- amorphous Si59Zr30B11 oxynitride with 50% N: ML-r2SCAN (remark: a learned potential made the glass) low-frequency dielectric constant 11
- a-Ga0.5In0.33Zn0.17O1.415: ML-r2SCAN (remark: a learned potential made the glass) low-frequency dielectric constant 13
- amorphous Co51La49 oxide: ML-r2SCAN (remark: a learned potential made the glass) low-frequency dielectric constant 20
- amorphous Si77Zr12Se11 oxide: ML-r2SCAN (remark: a learned potential made the glass) low-frequency dielectric constant 5.0